Estimates, from a fitted model

For each compound: ML-estimated highest optical mode frequency [cm⁻¹]; ML-estimated shear modulus G [gigapascals]; ML-estimated volume per atom [Å³]; ML-estimated thermal conductivity λ [W/(m K)]; ML-estimated enthalpy of formation from the elements [eV per atom]
LaRh0.42Mn0.58O3 (#62) is 640, 57, 12.27, 2.29, -2.76
Ga0.9Al0.1F3 is 679, 47, 11.64, 6.8, -3.10
Sr2MgSO6 is 983, 72, 11.55, 3.39, -2.77
P0.31N0.69 is 1418, 100, 10.17, 37.6, 0.04
SrPF7 is 863, 19, 13.01, 1.45, -3.35
RbBa2Ga5Al2O13 is 884, 41, 14.79, 2.58, -2.71
Sr2ScAlO5 is 824, 64, 13.81, 2.75, -3.49
Hf2Bi is 181, 41, 23.0, 7.8, -0.38